1. Cs₂NaAsO₄ (No. 11): ML-DFT (r2SCAN) valence-band density-of-states effective mass 12.3 m₀
2. NbV₅B₁₂ (No. 191): ML-DFT (r2SCAN) volume 8.11 Å3/atom
3. ZrTa₂C₃ (No. 70): ML-DFT (r2SCAN) smallest principal value of unscreened ħω_p 6.05 eV
4. C₁₅H₁₀I₂O (No. 2): ML-r2SCAN+rVV10 shifted to the HSE06 gap Abbe number Vd 12.1
5. ScIn₂SnAu₈ (No. 160): ML-DFT (r2SCAN) width of the hyperbolic region 0.000 eV
6. Bi₃Se₃S (No. 107): ML-DFT (r2SCAN) real part of the relative permittivity at 633 nm 13.6
7. Sb₂AsTe (No. 166): ML-r2SCAN+rVV10 predicted SOC-corrected band gap 0.00 eV
8. C4H14GeCl4N2 (P21/c): ML-r2SCAN+rVV10 predicted volume deformation potential of the band gap aV 0.48 eV
9. benitoite-type BaTiSi₃O₉: ML-r2SCAN + spin-orbit coupling r2SCAN+SOC band gap 3.64 eV
10. La₇SiNiRu₁₄ (No. 194): ML-DFT (r2SCAN) lowest plasma frequency ωp 1.89 eV
11. LiGaPH (No. 156): ML-DFT (r2SCAN) hole effective mass in the ab plane 0.43 m₀
12. Hf₂GaRh₃ (No. 123): ML-DFT (r2SCAN) imaginary part of the interband dielectric function at 1.5 eV 15.8